Learned estimates of DFT results for possibly hypothetical materials:

CaNi2SbAs (P4/nmm, tetragonal) was studied in ML-r2SCAN, where its formation energy per atom equals -0.63 eV per atom.
Within ML-r2SCAN, amorphous Hf0.76Si0.13Ti0.11O2 (remark: a learned potential made the glass) is found to have an ε(0) of 17.1.
Within ML-r2SCAN+rVV10, amorphous Y0.74Ta0.26O1.76 (remark: a learned potential made the glass) is found to have a gravimetric density of 6.19 g cm⁻³.
Within ML-r2SCAN with HSE06 band edges, MoSi2 in contact with β-Ga2O3(001) (remark: this method failed a lab check) is found to have an n-type barrier height of 0.41 eV.
Ru(0001) deposited on TaN-terminated Ta2N(11−21) was studied in ML-r2SCAN+rVV10 (remark: this method failed a lab check), where its W_sep equals 4.96 J/m^2.
O on the S site in lanthanum oxysulfide (P-3m1, trigonal) was studied in ML-DD-RSH-CAM (remark: further charges may be stable), where its charge-state transition level (0/-) referenced to the VBM equals 4.47 eV.
The (31-2) facet of Pd6ZnAl (C2/m, monoclinic) was studied in ML-RPBE, where its ΔE_ads(CO) at the RPBE level equals -1.45 eV.
Within ML-r2SCAN+rVV10, the (31-1) facet of Sn2Ti3O8 (C2/m, monoclinic) (from the bulk band edges) is found to have an IP of 5.56 eV.
Within ML-r2SCAN, the (100) surface of Sc2W3Si4 (P21/c) is found to have a surface formation energy of 1.88 J/m^2.
Interstitial Ga in zinc sulfide (F-43m, cubic) was studied in an ML model of the study of a defect (r2SCAN, against HSE06's band edges) (remark: further charges may be stable), where its defect formation energy E_f (EF at midgap, most favorable chemical potentials) equals 3.03 eV.
Sr-site Co in SrLaMgTaO6 (Pc, monoclinic) was studied in ML-r2SCAN with HSE06 band edges (remark: further charges may be stable), where its charge-state transition level (+/0) referenced to the VBM equals 1.63 eV.
The (112) facet of BaMgZn2Al (I-4m2, tetragonal) was studied in ML-r2SCAN, where its E_vac − EF equals 3.11 eV.
P-site Si in magnesium pyrophosphate (C2/m, monoclinic) was studied in ML-HSE06 (remark: further charges may be stable), where its charge-state transition level (0/-) referenced to the VBM equals 1.22 eV.
Y5Hf3N9 (P-1, triclinic) was studied in ML-r2SCAN, where its CBM effective mass equals 0.39 m_0.
Within ML-r2SCAN, Mo9NiSn6 (I-42m, tetragonal) is found to have an intraband plasma frequency of 2.13 eV.
Within ML-HSE06+SOC, the Al0.75Ga0.25As/CdS0.4375Se0.5625 heterojunction on a (001) GaP substrate (remark: this method failed a lab check) is found to have a CBM of the second layer relative to the first layer of -0.76 eV.
Within ML-HSE06, Cr2SbTe2S (P-3m1, trigonal) is found to have an estimated bandgap energy of 0.00 eV.
Mn2Rh4Ir3 (C2/m, monoclinic) was studied in ML-r2SCAN, where its estimated bandgap energy equals 0.00 eV.
CsK2SF (Pna21, orthorhombic) was studied in ML-HSE06, where its estimated bandgap energy equals 3.48 eV.
The (10-11) facet of In4Cu3Bi10P3 (R-3m, rhombohedral) was studied in ML-r2SCAN+rVV10, where its surface formation energy equals 0.50 J/m^2.
NiAl(110) on Zr-ended SrZrO3(101) (orthorhombic perovskite structure) was studied in ML-r2SCAN+rVV10 (remark: this method failed a lab check), where its W_sep equals 1.45 J/m^2.
Y3Ru2Hg (P-3m1) was studied in ML-r2SCAN+rVV10, where its formation energy per atom equals -0.40 eV per atom.
Within ML-r2SCAN+rVV10 with HSE06 band edges, P-6m2 MoP(0001) on R-3 La4Ti3O12(0001) (remark: this method failed a lab check) is found to have an n-type barrier height of 0.36 eV.
Within ML-HSE06, La on the Se site in La2O2(SeO3) (Pc, monoclinic) (remark: further charges may be stable) is found to have a charge-state transition level (0/-) referenced to the VBM of 1.82 eV.
Within ML-r2SCAN, the (210) facet of NbBe (Pm-3m, cubic) is found to have a surface formation energy of 2.44 J/m^2.
Within ML-r2SCAN with HSE06 band edges, Ga-site Cr in GaAlO3 (C2/m, monoclinic) (remark: further charges may be stable) is found to have a charge-state transition level (0/-) referenced to the VBM of 4.59 eV.
amorphous H-N-B-C (29 at.% N, 28 at.% B and 7 at.% C, balance H, ρ = 2.038 g/cm³) was studied in ML-r2SCAN (remark: a learned potential made the glass), where its ε(0) equals 5.50.
Within ML-r2SCAN, rubidium uranate (I4/mmm, tetragonal) is found to have an optical dielectric constant of 3.54.
Within ML-r2SCAN, Nb6SnC3 (P21/m, monoclinic) is found to have a G of 84 GPa.
Within ML-r2SCAN+rVV10 with HSE06 band edges, N on Te's site in HgMgTe2 (P-3) (remark: further charges may be stable) is found to have a charge-state transition level (0/-) referenced to the VBM of 0.15 eV.
Ga3SbAs2 (Cc, monoclinic) (temperature: 300) was studied in ML-r2SCAN+rVV10, where its directionally averaged lattice thermal conductivity κl at 300 K for a monoisotopic composition (Peierls–Boltzmann equation, r2SCAN) equals 23.0 W/m-K.
Within ML-r2SCAN+rVV10, BaLaCuTe3 (I-42m, tetragonal) (temperature: 300) is found to have a directionally averaged lattice thermal conductivity κl at 300 K for a monoisotopic composition (Peierls–Boltzmann equation, r2SCAN) of 1.03 W/m-K.